Estimates, from a fitted model

# ML-estimated enthalpy of formation [eV/at.]; ML-estimated Debye temperature [K]; ML-estimated thermal conductivity [W/(m K)]
VAs7O14, -1.50 290 2.11
NaFe0.07Sn1.93O4, -1.94 410 4.34
CrH2SeO5, -1.34 410 2.71
MgP, -0.68 460 3.64
GdF2, -3.83 300 3.36
Na10Ga3AuF22, -2.78 350 1.54
Ti0.88Ta0.12O2, -3.26 650 3.40
InClO, -1.70 240 6.3
Mn2RuO3Cl, -1.56 330 2.81
Cr(HO)3, -1.51 640 3.90
Cs3AlH6, -0.33 190 1.40
I4Pb, -0.32 97 0.454
SbBr5, -0.47 110 0.79
Mn2Se3O8 (C2/c), -1.33 290 2.17
AlBV, -0.52 790 33.5
Lu(HO)3, -2.07 390 3.05
RbAg2BrF2, -1.49 160 0.323
Be4MoO7, -2.68 670 7.1
LaGa13, -0.21 280 23.5
K3Tl3Cd3Sb4, -0.29 140 0.76
Eu2S3, -2.18 260 1.92
La5Tb3Br, -0.40 160 3.79
GeInMo, -0.08 340 8.0
Ir3La2, -0.63 170 4.99